Estimated by a model fitted to DFT

RbAlF4(100) [P4/mbm]/CaMoO4(101) [I41/a]
functional: ML-predicted r²SCAN+rVV10
work of separation: 0.81 J/m²

P63/mmc La(0001) on I4/mcm Ni2B(211)
functional: ML-predicted r²SCAN+rVV10
work of separation: 3.59 J/m²

CdAs2O6(10-12) [P-31m]/SiO2(001) [P41212]
functional: ML-predicted r²SCAN+rVV10
work of separation: 2.36 J/m²

In(110) [I4/mmm]/Ti3O(0001) [P-31c]
functional: ML-predicted r²SCAN+rVV10
work of separation: 2.74 J/m²